A neutral oxygen-site vacancy (V_O) in TiAl3O6 (space group R-3, #148) (O-rich limit) was studied in ML-HSE, where its formation energy equals 6.45 eV.

A neutral nitrogen-site vacancy (V_N) in NaBa3N (space group P63/mmc, #194) (N-rich limit) was studied in ML-r²SCAN, where its formation energy equals 2.15 eV.

A neutral tellurium-site vacancy (V_Te) in Ca4LaBiTe4 (space group I4/m, #87) (Te-rich limit) was studied in ML-r²SCAN, where its formation energy equals 4.45 eV.

A neutral erbium-site vacancy (V_Er) in ErCuSb2 (space group P4/nmm, #129) (Er-rich limit) was studied in ML-r²SCAN, where its formation energy equals 3.62 eV.

A neutral vanadium-site vacancy (v_V) in V3Ga4 (space group Immm, #71) (V-rich limit) was studied in ML-r²SCAN, where its formation energy equals 1.07 eV.

Within ML-r2SCAN+rVV10, a neutral Sr vacancy in SrIn2As2 (space group P2/m) (Sr-rich) is found to have a formation energy of 3.70 eV.

A neutral boron-site vacancy (V_B) in CuBTe2 (space group P42/m, #84) (B-rich limit) was studied in ML-r²SCAN, where its formation energy equals 0.76 eV.

Within ML-HSE, a neutral selenium-site vacancy (V_Se) in Be5Zn5Se2S8 (space group I-4m2, #119) (Se-rich limit) is found to have a formation energy of 3.69 eV.

A neutral sulfur-site vacancy (V_S) in Tb2Se2HfS5 (space group C2/m, #12) (S-rich limit) was studied in ML-r²SCAN, where its formation energy equals 0.97 eV.

Within ML-r2SCAN+rVV10, a neutral calcium-site vacancy (V_Ca) in Ca2HP (space group I-42d, #122) (Ca-rich limit) is found to have a formation energy of 3.94 eV.

A neutral silver-site vacancy (V_Ag) in Ag2GeSe2S (space group Cmc21, #36) (Ag-rich limit) was studied in ML-r2SCAN+rVV10, where its formation energy equals 0.47 eV.

A neutral oxygen-site vacancy (V_O) in HgNi2(AsO4)2 (space group I41cd, #110) (O-rich limit) was studied in ML-r2SCAN+U, where its formation energy equals 2.16 eV.

Within ML-r²SCAN, a neutral platinum-site vacancy (V_Pt) in MgPt5 (space group Cmmm, #65) (Pt-rich limit) is found to have a formation energy of 1.05 eV.

Within ML-r²SCAN, a neutral iridium-site vacancy (V_Ir) in IrSn (space group Pm-3m, #221) (Ir-rich limit) is found to have a formation energy of -0.78 eV.

Within ML-r2SCAN+rVV10, a neutral sulfur-site vacancy (V_S) in GeS (space group Pnma, #62) (S-rich limit) is found to have a formation energy of 2.50 eV.

Within ML-r²SCAN, a neutral O vacancy in BaAg2V4O12 (space group P4/nbm) (O-rich) is found to have a formation energy of 3.95 eV.

Within ML-r2SCAN+rVV10, a neutral bromine-site vacancy (V_Br) in Ag3InBr6 (space group C2, #5) (Br-rich limit) is found to have a formation energy of 2.08 eV.

Within ML-r²SCAN, a neutral neodymium-site vacancy (V_Nd) in NdNbIn5 (space group P4/mmm, #123) (Nd-rich limit) is found to have a formation energy of 2.59 eV.

Within ML-r²SCAN, a neutral Si vacancy in Hf5Si3 (space group P63/mcm) (Si-rich) is found to have a formation energy of 4.09 eV.

A neutral selenium-site vacancy (V_Se) in Ba2MgCdAs2Se (space group R3m, #160) (Se-rich limit) was studied in ML-r²SCAN, where its formation energy equals 4.94 eV.

Within ML-r2SCAN+rVV10, a neutral cadmium-site vacancy (V_Cd) in Cd6Se5S (space group P-421m, #113) (Cd-rich limit) is found to have a formation energy of 3.65 eV.

A neutral Cu vacancy in CuFeOSe (space group P4/nmm) (Cu-rich) was studied in ML-r²SCAN, where its formation energy equals 0.05 eV.

A neutral oxygen-site vacancy (V_O) in C14H12Br2O6Zn (space group C2/c, #15) (O-rich limit) was studied in ML-r2SCAN+rVV10, where its formation energy equals 3.43 eV.

Within ML-r²SCAN, a neutral aluminum-site vacancy (V_Al) in YPtAl2 (space group Immm, #71) (Al-rich limit) is found to have a formation energy of 2.34 eV.

A neutral platinum-site vacancy (V_Pt) in MgPt2Au3 (space group P6/mmm, #191) (Pt-rich limit) was studied in ML-r²SCAN, where its formation energy equals 0.54 eV.

A neutral gallium-site vacancy (V_Ga) in Sr2Nb7Ga5GeB2 (space group Amm2, #38) (Ga-rich limit) was studied in ML-r²SCAN, where its formation energy equals 2.75 eV.

Within ML-r²SCAN, a neutral nickel-site vacancy (V_Ni) in La3Ni2Rh4 (space group P-1, #2) (Ni-rich limit) is found to have a formation energy of 0.93 eV.

Within ML-r2SCAN+rVV10, a neutral selenium-site vacancy (V_Se) in Sr9Bi2Se6 (space group P-1, #2) (Se-rich limit) is found to have a formation energy of 4.95 eV.

A neutral gallium-site vacancy (V_Ga) in Ni3Ga2Ge (space group Pmma, #51) (Ga-rich limit) was studied in ML-r²SCAN, where its formation energy equals 1.65 eV.

A neutral phosphorus-site vacancy (V_P) in SbFe9PS8 (space group P4/mmm, #123) (P-rich limit) was studied in ML-r²SCAN, where its formation energy equals 2.57 eV.

A neutral silicon-site vacancy (V_Si) in Lu3Sc8InSi5 (space group I4/mcm, #140) (Si-rich limit) was studied in ML-r²SCAN, where its formation energy equals 3.30 eV.

Within ML-r²SCAN, a neutral barium-site vacancy (V_Ba) in Ba3Cu4In4 (space group Immm, #71) (Ba-rich limit) is found to have a formation energy of 2.41 eV.